Surrogate-model predictions

| crystal | method | remark | W_sep [J/m²] |
|---|---|---|---|
| NiAs(10-10) on Sr₂Ta₂O₇(010) | ML-predicted r2SCAN+rVV10 | this method failed a lab check: work of separation | 0.3 |
| Ho(0001) on Fe₃Al₂Si₃(001) | ML-predicted r2SCAN+rVV10 | this method failed a lab check: work of separation | 3.4 |
| P-3m1 Ag2F(10-10) on P63/mcm Hf5Al3N(10-10) | ML-predicted r2SCAN+rVV10 | - | 3.2 |
| Zn₃Mo₂O₉(001) on Ag₂BaSnS₄(010) | ML-predicted r2SCAN+rVV10 | - | 1 |
| CdF₂(111) on BeS(110) | ML-predicted r2SCAN+rVV10 | - | 1.4 |
| trigonal Si₃N₄(10-10) on Co₃O₄(110) | ML-predicted r2SCAN+rVV10 | - | 3.5 |
| I41/amd YVO4(100) on P6/mmm Li3N(10-10) | ML-predicted r2SCAN+rVV10 | - | 0.7 |
| R-3m Bi(01-12) on Fd-3m LaRh2(110) | ML-predicted r2SCAN+rVV10 | - | 2.2 |
| P63/mmc Co(10-11) on R-3c Ga2O3(0001) | ML-predicted r2SCAN+rVV10 | this method failed a lab check: work of separation | 1.7 |
| P213 PdGa(111) on C2/m CuAl(001) | ML-predicted r2SCAN+rVV10 | - | 3 |
| B-terminated ReB₂(0001) with a Pb(001) overlayer | ML-predicted r2SCAN+rVV10 | this method has passed no lab check, and failed one on pairs that react | 0.9 |
| Pnma NiSi(111) on Pm-3m PdCu3(110) | ML-predicted r2SCAN+rVV10 | - | 3.9 |
| LaFeO₃(110) on rhombohedral LaAlO₃(10-11) | ML-predicted r2SCAN+rVV10 | - | 3.7 |
| Cm B4C(010) on Fd-3m Si(110) | ML-predicted r2SCAN+rVV10 | - | 3.5 |
| ZnSnP₂(101) on AgScO₂(0001) | ML-predicted r2SCAN+rVV10 | - | 1.7 |
| Cr₂AlC(10-10) on β-Co(100) | ML-predicted r2SCAN+rVV10 | - | 2.9 |
| TiTc(111) on Cu(110) | ML-predicted r2SCAN+rVV10 | - | 3.9 |
| NdCd(111) on SiC₂N₄(111) | ML-predicted r2SCAN+rVV10 | this method failed a lab check: work of separation | 1.7 |
| Fe₃Al₂Si₄(010) on LaSb(100) | ML-predicted r2SCAN+rVV10 | - | 1.5 |
| CaNb₂O₄(100) on NiO(100) | ML-predicted r2SCAN+rVV10 | - | 1.2 |
| P63mc MgTe(10-10) on R-3m NaHF2(11-20) | ML-predicted r2SCAN+rVV10 | - | 0.5 |
| SrSn(010) on AlN(11-20) | ML-predicted r2SCAN+rVV10 | this method failed a lab check: work of separation | 0.8 |
| BeO(11−20) with a Ru(0001) overlayer | ML-predicted r2SCAN+rVV10 | this method failed a lab check: a work of adhesion's change between two substrates | 1.1 |
| LiPd(0001) on Zn₂PN₃(100) | ML-predicted r2SCAN+rVV10 | this method failed a lab check: work of separation | 1.6 |